ZnIn2Cl2F2 in #12 by ML-HSE06 => predicted bandgap energy 2.8 eV